Properties predicted by machine learning for materials that may not exist (not calculations):

ML-DFT (r2SCAN) run on Y2AuAl2 (C2/m) finished: ε2 at 1.5 eV excluding the intraband (Drude) term = 20.9
ML-DFT (r2SCAN) run on TiHfN2 (Fmm2) finished: ε2 at 1.5 eV excluding the intraband (Drude) term = 22.2
ML-DFT (r2SCAN) run on LaGd2Ag (P4/mmm) finished: ε2 at 1.5 eV excluding the intraband (Drude) term = 23.8
ML-DFT (r2SCAN) run on U2Zr6Ge3 (P-62m) finished: ε2 at 1.5 eV excluding the intraband (Drude) term = 29.3
ML-DFT (r2SCAN) run on Pd4InAu5 (P3m1) finished: ε2 at 1.5 eV excluding the intraband (Drude) term = 18.4
ML-DFT (r2SCAN) run on YLi3 (Pm-3m) finished: ε2 at 1.5 eV excluding the intraband (Drude) term = 12.7
ML-DFT (r2SCAN) run on La2Si2NiSb (P-6m2) finished: ε2 at 1.5 eV excluding the intraband (Drude) term = 20.7
ML-DFT (r2SCAN) run on MgZnCu2Ag2Rh (Immm) finished: ε2 at 1.5 eV excluding the intraband (Drude) term = 20.3
ML-DFT (r2SCAN) run on Fe2Pt4AgSb3 (P-4m2) finished: ε2 at 1.5 eV excluding the intraband (Drude) term = 21.7
ML-DFT (r2SCAN) run on SrAl2Pd2Pt7 (R-3m) finished: ε2 at 1.5 eV excluding the intraband (Drude) term = 31.5
ML-DFT (r2SCAN) run on Ti3Re2Sn (P4/mmm) finished: ε2 at 1.5 eV excluding the intraband (Drude) term = 30.0
ML-r²SCAN+rVV10 run on Li4Ca3Sb4 (Immm) finished: ε2 at 1.5 eV excluding the intraband (Drude) term = 1.46
ML-DFT (r2SCAN) run on Y3Cu4Si4 (Immm) finished: ε2 at 1.5 eV excluding the intraband (Drude) term = 17.4
ML-DFT (r2SCAN) run on Cs3HfTi2Cu2Ge3Ir (P1) finished: ε2 at 1.5 eV excluding the intraband (Drude) term = 12.0
ML-DFT (r2SCAN) run on Nb3Co (Cmmm) finished: ε2 at 1.5 eV excluding the intraband (Drude) term = 41.7
ML-DFT (r2SCAN) run on Sc2Mg3FSi4 (P-4m2) finished: ε2 at 1.5 eV excluding the intraband (Drude) term = 18.7
ML-r²SCAN+rVV10 run on Y18Si2GeBi6Te9 (C2/m) finished: ε2 at 1.5 eV excluding the intraband (Drude) term = 5.94
ML-DFT (r2SCAN) run on RhPdGaIn (P4mm) finished: ε2 at 1.5 eV excluding the intraband (Drude) term = 11.0
ML-DFT (r2SCAN) run on GeNbSe (P4/nmm) finished: ε2 at 1.5 eV excluding the intraband (Drude) term = 9.6
ML-DFT (r2SCAN) run on Sc5RuGa4 (P-31m) finished: ε2 at 1.5 eV excluding the intraband (Drude) term = 31.1
ML-DFT (r2SCAN) run on Ba7YV8CuSi3Ag6 (R-3m) finished: ε2 at 1.5 eV excluding the intraband (Drude) term = 18.9
ML-DFT (r2SCAN) run on CaYPd2 (P4/mmm) finished: ε2 at 1.5 eV excluding the intraband (Drude) term = 18.5
ML-DFT (r2SCAN) run on Ac3Co2B2N3 (I4/mmm) finished: ε2 at 1.5 eV excluding the intraband (Drude) term = 11.2
ML-DFT (r2SCAN) run on La2AlPt3As4 (P-4m2) finished: ε2 at 1.5 eV excluding the intraband (Drude) term = 18.3